* BaB38N38 (R3m): ML-r2SCAN+rVV10 m_h* 1.73 m₀
* CuC6O4N6H4 (P21/c): ML-r2SCAN m_h* 12.9 m₀